Estimates for ideal, clean interfaces

When Ag<sub>2</sub>F(10-10) deposited on SrO(100) is calculated with estimated r²SCAN+rVV10 (remark: this method failed a lab check: work of separation), the W<sub>sep</sub> is 1.1 J m-2.
We ran estimated r²SCAN+rVV10 on Pt(111) deposited on PbF<sub>2</sub>(111) (remark: this method failed a lab check: work of separation) and found that its W<sub>sep</sub> is 0.8 J m-2.